A fitted model's guesses for known or invented materials (not simulated directly):

1. Sr3CaB2N4F2 [P21/c, No. 14]: ML-r2SCAN+SOC valence-band spin-splitting constant 0.000 eV Å
2. Os2SiS6 [C2/m, No. 12], nitrogen at the sulfur position: ML-HSE06 (remark: further charges may be stable) (0/-) acceptor level below the conduction band 1.0 eV
3. C12H14MnF2N2O8 [C2/m, No. 12]: ML-r2SCAN+rVV10 paramagnetic Curie temperature θ_p -3 K
4. Ca2Y6NiBi3As2 [P-62m, No. 189]: ML-r2SCAN+rVV10 universal anisotropy factor A_U 0.19
5. YV8Ni3Mo3Pd9 [P2/m, No. 10]: ML-PBEsol lowest energy among non-FM spin configurations, referenced to FM -3 meV per magnetic atom
6. Y2SAl [Fm-3m, No. 225]: ML-r²SCAN N(E_F) 0.48 per eV per atom
7. Ra8Po3B4H12F6 [I-42m, No. 121]: ML-r2SCAN+rVV10 shifted to the HSE06 gap estimated excess of the optical onset over the energy gap 0.18 eV
8. I4/mmm Ba2ZrO4(001) on P21/c HfO2(11-1): ML-r2SCAN+rVV10 interface dipole barrier -2.7 eV
9. B2 ScP: ML-r2SCAN+rVV10 interband contribution to ε_2 at 1.25 eV 11
10. ScVO4 [I41/amd], F on O's site, in the growth that favours it most: ML-r2SCAN with HSE06 band edges (remark: further charges may be stable) formation energy at the VBM for charge state -1 6.1 eV
11. pyroxene SrMnGe2O6, absolute temperature 300 K: ML-r2SCAN+U phonon frequency below which 50% of the heat is carried 61 cm-1
12. Sr2Zn4P3 [I-4m2, No. 119]: ML-r²SCAN interband contribution to ε_2 at 5 eV 9